Estimated by a model fitted to DFT

Calculations on R3c BiAlO3(11-20) on P21/m HfSe3(001) with ML-r2SCAN+rVV10 yield a work of separation W$_{sep}$ of 0.34 J/m2.

With ML-r2SCAN+rVV10, we obtain for Os(0001) on TaN-ended Ta2N(10−11) (ε-Fe2N structure) (remark: this method has passed no lab check, and failed one on pairs that react) a work of separation W$_{sep}$ of 3.81 J/m2.

Calculations on tetragonal PdHg(101) deposited on trigonal ZrTe$_{2}$(0001) with ML-r2SCAN+rVV10 yield a work of separation W$_{sep}$ of 0.8 J/m2.

Calculations on cubic ZrB$_{12}$(100) deposited on hexagonal Ru(0001) with ML-r2SCAN+rVV10 yield a work of separation W$_{sep}$ of 4.71 J/m2.

With ML-r2SCAN+rVV10, we obtain for TiAl(101) on Al-ended AlB2(0001) (aluminium diboride structure) (remark: this method has passed no lab check, and failed one on pairs that react) a work of separation W$_{sep}$ of 3.15 J/m2.

Calculations on tetragonal In(001) deposited on cubic NbRh$_{3}$(100) with ML-r2SCAN+rVV10 yield a work of separation W$_{sep}$ of 3.38 J/m2.

With ML-r2SCAN+rVV10, we obtain for hexagonal Tb(10$\bar{1}$0) deposited on cubic Li(110) a work of separation W$_{sep}$ of 1.37 J/m2.

Calculations on R-3 Y6WO12(01-12) on R-3m MgCN2(01-12) with ML-r2SCAN+rVV10 yield a work of separation W$_{sep}$ of 1 J/m2.

With ML-r2SCAN+rVV10, we obtain for Fm-3m Pb(111) on F-43m TiNiSn(100) (remark: this method failed a lab check: work of separation) a work of separation W$_{sep}$ of 1.72 J/m2.

With ML-r2SCAN+rVV10, we obtain for hexagonal Zn(0001) deposited on monoclinic Ir$_{4}$Si$_{5}$(001) a work of separation W$_{sep}$ of 2.23 J/m2.

Calculations on F-43m BAs(100) on F-43m YPtSb(100) with ML-r2SCAN+rVV10 yield a work of separation W$_{sep}$ of 1.75 J/m2.

Calculations on orthorhombic CuSe$_{2}$(010) deposited on hexagonal YCo$_{5}$(10$\bar{1}$0) with ML-r2SCAN+rVV10 yield a work of separation W$_{sep}$ of 2.92 J/m2.